Approximate values from a learned model for possibly hypothetical materials.

ML-r2SCAN+rVV10 predicts that the neutral sulfur vacancy in monoclinic S2O5 (space group #14) (S-rich regime) has an E_f of 3.00 eV.

ML-r²SCAN gives the neutral nitrogen vacancy in trigonal K18CaMg2Hf6Zr6N24 (space group #164) (N-rich regime) an E_f of 2.94 eV.